1. orthorhombic ScZr2N2 in Immm: ML-r2SCAN bulk modulus B_0 169 GPa
2. hexagonal Zr in P63/mmc, dilute-limit V incorporation: ML-r2SCAN dissolution energy from the elemental solute 0.63 eV
3. tetragonal CdZnTe2(100) [zincblende (110)]/orthorhombic Si2N2O(110): ML-r²SCAN+rVV10 (remark: this method failed a lab check) ideal work of separation 0.71 J/m2
4. glassy Ni-Si-Hf (29 at.% Si and 21 at.% Hf, balance Ni): ML-r2SCAN (remark: a learned potential made the glass; the modulus is about 15% above a fully relaxed glass's) tensile modulus 150 GPa
5. rhombohedral Ba2GaWO6 in R-3m: ML-HSE06 estimated bandgap 1.33 eV
6. P-3m1 Ta2C(01-11) on Pnnm In4Te3(010): ML-r²SCAN+rVV10 (remark: this method failed a lab check) ideal work of separation 1.30 J/m2
7. triclinic Bi3Ga5S12 in P-1, (001) surface plane: ML-r2SCAN surface formation energy 0.22 J/m2
8. strontium silicon aluminum oxide glass (Si/(Sr+Si+Al) = 0.3, Al/(Sr+Si+Al) = 0.11): ML-r2SCAN (remark: a learned potential made the glass) E_form -3.19 eV/atom